{"compound": "InSmO3", "space_group": "#164", "method": "ML-r²SCANh", "heat of formation [eV/atom]": -2.78}